AgAlPSe3 [P-1]; ML-r²SCAN+rVV10 shifted to the HSE06 gap; RI at 589 nm: 3.0
Ga2Te3 [Imm2]; ML-r²SCAN+rVV10; highest LO phonon frequency at Γ: 245 cm-1
NbTiCSe [P-6m2]; ML-r2SCAN meta-GGA; imaginary part of the interband dielectric function at 2 eV: 13
Ru2Pt9Mn [P4/mmm]; ML-r2SCAN meta-GGA; ρλ figure of merit along the worst transport axis: 15 ×10⁻¹⁶ Ω m²
RbS2Tb [R-3m], interstitial Tb (Tb_i), growth conditions giving the lowest defect formation energy; ML-r²SCAN+rVV10 with HSE06 band edges (remark: further charges may be stable); formation energy in the +1 charge state with the Fermi level at the valence band maximum: 1.4 eV
CaCs2F5Tl [P4/mmm]; ML-r²SCAN + SOC; r2SCAN E_g w/ SOC: 4.3 eV
CeO3Ra [Pnma]; ML-r²SCAN+rVV10; cohesive energy (E_coh): 6.4 eV atom⁻¹
AuLi3Sb2Se6 [R-3m]; ML-r2SCAN meta-GGA; formation energy per atom including spin-orbit coupling: -0.6 eV atom⁻¹
Cu3Ga2Sc [P63/mmc]; ML-r2SCAN meta-GGA; D(E_F): 0.32 per eV per atom
BrNd3O8Si2 [Pnma], 300 K; ML-r2SCAN meta-GGA; polycrystalline lattice thermal conductivity (100 nm grain size): 2.1 W/m-K
AuNiTi [Pnma]; ML-r2SCAN meta-GGA; maximum plasma frequency: 3.9 eV
PtTiZr [F-43m]; ML-r2SCAN meta-GGA; m_pol (holes): 1.6 m_0
ordered Hf0.25Ti0.75Si [Pm]; ML-r2SCAN meta-GGA; square root of the mean-square Fermi velocity: 3.8 ×10⁵ m/s
B2CoMn2O6 [P21/c]; ML-r²SCAN+U; estimated band gap volume deformation potential: 1.6 eV
AuKS4 [Pba2]; ML-r2SCAN meta-GGA; transverse elastic wave velocity v_t: 1.6 km/s
O7Ta2V [P1]; ML-r²SCAN+U; inverse volume compressibility: 151 GPa